Estimated by a model fitted to DFT

monoclinic HfO2, I substituting for O in the first coordination shell of the Nb_Hf substitutional defect | surrogate HSE06 | equilibrium binding energy at the host's own trapped hole's level -1.14 eV